Estimates for ideal, clean interfaces

[ML-predicted r²SCAN+rVV10] cubic ZrMo2(111) grown on hexagonal MoC(10-10): work of separation (WoS) = 5.61 J/m^2
[ML-predicted r²SCAN+rVV10] orthorhombic Y3TaO7(010) grown on α-Li3N(10-10): work of separation (WoS) = 1.9 J/m^2
[ML-predicted r²SCAN+rVV10] γ-Sr2GeSe4(010) grown on SiC(110) (F-43m): work of separation (WoS) = 0.91 J/m^2
[ML-predicted r²SCAN+rVV10] α-Ti2Se(110) grown on monoclinic Pt6Si5(001): work of separation (WoS) = 3.44 J/m^2